Source of all values: a machine-learned model estimating the named method's output, not calculations or measurements. Some random noise has been added.

Using ML-estimated HSE06, we find that the binding energy (energy released when two neutral defects form a neutral pair) for interstitial Co in the first coordination shell of interstitial Mn in Ge (Fd-3m) is 1.7 eV.
The ML-estimated HSE06 value of the neutral-pair binding energy for one Al atom in place of a host Ge atom paired with interstitial Ti at nearest-neighbour distance in Ge (Fd-3m) is 1.0 eV.
In the case of the nearest-neighbour pair of the F_Si substitutional defect and a single Ta atom replacing Si in SiGe (F-43m), the binding energy (drop in energy from two distant neutral defects to one neutral pair) from ML-estimated HSE06 is 1.9 eV.
The predicted binding energy (energy released when two neutral defects form a neutral pair) for a defect pair in germanium with a vacancy left by a missing Ge atom next to the Fe-on-Ge substitution, using ML-estimated HSE06, is 1.45 eV.
The ML-estimated HSE06 prediction for the pair binding strength (energy by which the neutral pair lies below its separate neutral constituents) of Ge (Fd-3m) containing one Ba atom in place of a host Ge atom and substitutional Sr as nearest neighbours is 1.5 eV.
The entry for the first-neighbour pair formed by the Br_Ge substitutional defect and the Ag interstitial in germanium records the ML-estimated HSE06 pair binding strength (energy by which the neutral pair lies below its separate neutral constituents) as 1.6 eV.
Based on ML-estimated HSE06, the defect-pair binding energy (all species neutral, positive for attraction) for Sn at a site normally held by Si in the first coordination shell of Y on the Si sublattice in SiGe is estimated at 0.2 eV.
In ML-estimated HSE06, the defect-pair binding energy (all species neutral, positive for attraction) associated with Mn on the Ge sublattice with Mo at an interstitial site as its nearest neighbour in germanium is 2.6 eV.
In this work, the neutral complex binding energy for Cl at a site normally held by Si immediately neighbouring Zr at a site normally held by Si in Si at the ML-estimated HSE06 level is 2.7 eV.
The ML-estimated HSE06 data give the binding energy of the added interstitial for interstitial Cu trapped by a vacancy with one Bi on neighbouring lattice sites in silicon (remark: all defects neutral) as 2.9 eV.
